We used a machine-learned model to estimate what the named method would give for every value below; these are not calculations or measurements. Some random noise has been added.

We report the surrogate r²SCAN segregation energy (dopant energy at the best interface site minus that inside the semiconductor) for the vanadium interstitial sitting between the PdSn3 film and the Si(110) surface (remark: an idealized interface) as -1.20 eV.
The short answer is that the surrogate r²SCAN bulk-to-interface segregation energy for the In (body-centred tetragonal)/Ge(111) interface with the C_i defect (remark: an idealized interface) is -1.4 eV.
For Te on a host lattice site at the interface between Zr5Ge3 and Si(001) (remark: an idealized interface), surrogate r²SCAN gives the segregation energy (final minus initial energy as the dopant leaves the semiconductor interior for the best interface site) as about -2.4 eV.
The surrogate r²SCAN number for the segregation energy per dopant atom of In on a host lattice site at the plane of contact between AgZn and Si(111) (remark: an idealized interface) is about -1.34 eV.
The interfacial segregation energy (energy at the preferred interface site, taking the semiconductor interior as zero) that surrogate r²SCAN assigns to In substituting for Si at the buried interface of PtGe-covered Si(001) (remark: an idealized interface) is -1.3 eV.
The interfacial segregation energy that surrogate r²SCAN assigns to an interstitial Nb atom located at the Si(110)/VGe2 boundary (remark: an idealized interface) is -2.6 eV.
With surrogate r²SCAN, the segregation energy (final minus initial energy as the dopant leaves the semiconductor interior for the best interface site) for the B-on-Si substitution at the Si(001) face beneath a layer of Lu5Si3 (relaxed from COD 7222809) (remark: an idealized interface) is -0.9 eV.
In this work, the interfacial dopant segregation energy for one S atom in place of a host Si atom at the interface of a-Sc0.8Y0.2O1.5 on Si(001) (remark: an idealized interface; a learned potential made the glass) at the surrogate r²SCAN level is -1.4 eV.
The surrogate r²SCAN prediction for the best-site segregation energy of an extra S atom between lattice sites at the interface of Ge(111) with an overlayer of Mo3Si (remark: an idealized interface) is -1.6 eV.
Applied to interstitial Sc located at the Si(110)/Cr3Si (A15) boundary (remark: an idealized interface), surrogate r²SCAN gives the dopant segregation energy as -2.7 eV.
For In on a host lattice site in the interfacial region of W2B/Ge(110) (remark: an idealized interface), the segregation energy expected from surrogate r²SCAN is about -0.9 eV.
The table lists the surrogate r²SCAN bulk-to-interface transfer energy (dopant energy at the best interface site minus that in the semiconductor) for a substitutional As atom in the interfacial region of Mo3Ge/Si(001) (remark: an idealized interface) as about -0.56 eV.
Based on surrogate r²SCAN, the segregation energy for a single In atom replacing Ge at the interface of Ge(001) with an overlayer of HfGe2 (remark: an idealized interface) is estimated at -0.88 eV.
Surrogate r²SCAN | a single C atom replacing Si sitting between the ScPt3 film and the Si(111) surface (remark: an idealized interface) | interface segregation energy | -0.6 eV
